ML estimates for known or invented materials.

Q: What does ML-r2SCAN+rVV10 give for orthorhombic BaMgF₄(010) on a cubic CdS(110) substrate (remark: this method failed a lab check)?
A: The work of separation is 0.48 J/m².

Task: estimate the ML-r²SCAN result for a (101̄0)-oriented MnRh₃GaSi surface [P3m1].
Answer: work function 4.50 eV

Q: What does ML-r2SCAN+rVV10 give for orthorhombic CaTiO₃(010) on a cubic NaBr(100) substrate (remark: this method failed a lab check)?
A: The work of separation is 0.95 J/m².

Q: What does an ML model of the study of a defect (r2SCAN, against HSE06's band edges) give for a Euᵢ center in BaEuSiS₄ [P2₁/m] (remark: further charges may be stable)?
A: The defect's formation energy in mid-gap, under the growth that favours it is 2.36 eV.

Task: estimate the ML-HSE06 with spin–orbit coupling result for the In₀.₅Ga₀.₅As₀.₄₃₇₅P₀.₅₆₂₅–In₀.₂₅Al₀.₁₂₅Ga₀.₆₂₅P heterointerface on a (001) GaAs substrate (remark: this method failed a lab check).
Answer: electron barrier from the first layer into the second 0.29 eV

Q: What does ML-r²SCAN give for a neutral V_Mg center in MgAu₂ [P6₃/mmc] (Mg-rich regime)?
A: The formation energy is 1.80 eV.

Q: What does ML-r²SCAN give for a Ti₃SiC₂ contact to BP(001)?
A: The interface energy is -0.27 J/m².

Task: estimate the ML-HSE result for CaLaTiNbO₆ [R3].
Answer: predicted band gap 0.67 eV

Task: estimate the ML-r²SCAN result for LiY₆Mg₂₂ [Fm3̄m].
Answer: formation energy -0.07 eV per atom

Q: What does ML-HSE give for Ni₂Sn₃Ge₅Se₁₀ [P6₃/m]?
A: The predicted band gap is 1.03 eV.

Task: estimate the ML-r2SCANh result for Sr₂La₂O₅ [C2/m].
Answer: electronic permittivity 3.67

Task: estimate the ML-r²SCAN result for FeRu₂ [Immm].
Answer: shear modulus 126 GPa

Task: estimate the ML-r²SCAN result for the N impurity in Au at T = 450 K.
Answer: free energy of segregation to grain boundaries -0.36 eV

Q: What does ML-r2SCAN with HSE06 band edges give for a BaSi₆ contact to Si(100), with segregated In (remark: this method failed a lab check)?
A: The electron barrier is 0.59 eV.

Q: What does ML-r²SCAN give for the (11-22) surface of BiSnSbO6 [P-31c]?
A: The surface energy is 0.97 J/m².

Q: What does ML-r²SCAN give for KSc(SeO₃)₂ [Pnma]?
A: The electron effective mass is 3.1 electron masses.

Task: estimate the ML-r2SCAN+rVV10 result for hexagonal LaZn₅(0001) on a hexagonal ZnS(0001)A [4H polytype] substrate (remark: this method failed a lab check).
Answer: work of separation 1.61 J/m²

Task: estimate the ML-r2SCAN with HSE06 band edges result for an O_N center in wurtzite-derived Mg₂PN₃ (remark: further charges may be stable).
Answer: transition level above valence band (+1/0) 3.74 eV

Q: What does ML-HSE give for GdScAl₂₂Ge₆O₄₈ [P1]?
A: The predicted band gap is 5.79 eV.

Task: estimate the ML-r²SCAN result for Mg₂ZnAu₃F₁₆ [P1̄] (remark: without LO-TO splitting).
Answer: highest zone-center phonon 619 cm⁻¹

Q: What does ML-HSE give for InZr₂SiN₅ [P2₁/m]?
A: The electronic permittivity is 6.86.

Task: estimate the ML-PBEsol+U result for LaIrO4 [P21/c] (remark: without LO-TO splitting).
Answer: highest zone-center phonon 705 cm⁻¹

Task: estimate the ML-HSE result for a (0001)-oriented WMoSe₄ surface [P3̄m1] (from the bulk band edges).
Answer: ionization energy 5.25 eV

Task: estimate the ML-r²SCAN result for CuSn on amorphous ZrO2 (remark: a learned potential made the glass).
Answer: unrelaxed work of separation 0.38 J/m²